LaMg₅P₄ (space group P4/nmm, tetragonal) / ML-r2SCAN meta-GGA / electron-phonon resistivity at 300 K 67 micro-ohm cm
Co₃IrSi₄ (space group Pm, monoclinic) / ML-r2SCAN meta-GGA / electron-phonon resistivity at 300 K 29.8 micro-ohm cm
CaZn₂ (space group Imma, orthorhombic) / ML-r2SCAN meta-GGA / electron-phonon resistivity at 300 K 21.6 micro-ohm cm
Zn₆Cu₁₈Ge₅P₁₀ (space group R3̄, rhombohedral) / ML-r2SCAN meta-GGA / electron-phonon resistivity at 300 K 44.2 micro-ohm cm
ThC (space group Fm3̄m, cubic) / ML-PBEsol with spin–orbit coupling / electron-phonon resistivity at 300 K 59 micro-ohm cm
HfZr3C2S2 (space group P3m1) / ML-r2SCAN meta-GGA / electron-phonon resistivity at 300 K 20.3 micro-ohm cm
Li₅TlSi (space group P4/mmm, tetragonal) / ML-r2SCAN meta-GGA / electron-phonon resistivity at 300 K 21.6 micro-ohm cm
Hf₆AlN (space group P3̄m1, trigonal) / ML-r2SCAN meta-GGA / electron-phonon resistivity at 300 K 89 micro-ohm cm
TmWIn (space group Cmmm) / ML-r2SCAN meta-GGA / electron-phonon resistivity at 300 K 32.0 micro-ohm cm
Hf₁₀Sc₄Fe₄NiPt (space group Cmm2, orthorhombic) / ML-r2SCAN meta-GGA / electron-phonon resistivity at 300 K 112 micro-ohm cm
TaCo₄Zn₃ (space group P4/nmm, tetragonal) / ML-r2SCAN meta-GGA / electron-phonon resistivity at 300 K 19.5 micro-ohm cm
Sr₆La₂Ga₃Ir (space group Amm2, orthorhombic) / ML-DFT (PBEsol) / electron-phonon resistivity at 300 K 168 micro-ohm cm
Pt₅AgNi (space group P4/mmm, tetragonal) / ML-PBEsol with spin–orbit coupling / electron-phonon resistivity at 300 K 14.9 micro-ohm cm
FeCa (space group Pnma) / ML-r2SCAN meta-GGA / electron-phonon resistivity at 300 K 44.1 micro-ohm cm
AcNb₃Te₆ (space group C2/m, monoclinic) / ML-r2SCAN meta-GGA / electron-phonon resistivity at 300 K 215 micro-ohm cm
CoFe2 (space group C2/m) / ML-r2SCAN meta-GGA / electron-phonon resistivity at 300 K 4.04 micro-ohm cm
Zr₆N (space group P3̄1m, trigonal) / ML-r2SCAN meta-GGA / electron-phonon resistivity at 300 K 91 micro-ohm cm
ZrRh₂ (space group Fddd, orthorhombic) / ML-r2SCAN meta-GGA / electron-phonon resistivity at 300 K 32.9 micro-ohm cm
Y5Zr3O8 (space group R-3m) / ML-r2SCAN meta-GGA / electron-phonon resistivity at 300 K 62 micro-ohm cm
Zr2NbC3 (space group Pnma) / ML-DFT (PBEsol) / electron-phonon resistivity at 300 K 25.1 micro-ohm cm
LaNi₂In (space group Fm3̄m, cubic) / ML-r2SCAN meta-GGA / electron-phonon resistivity at 300 K 49 micro-ohm cm
Co2AlB2 (space group Cmmm) / ML-DFT (PBEsol) / electron-phonon resistivity at 300 K 19.2 micro-ohm cm
Nb₅Sn₃Ge₈Ir₂ (space group P4/nmm, tetragonal) / ML-r2SCAN meta-GGA / electron-phonon resistivity at 300 K 64 micro-ohm cm
Ga₂AgB₃ (space group Cmcm, orthorhombic) / ML-r2SCAN meta-GGA / electron-phonon resistivity at 300 K 11.6 micro-ohm cm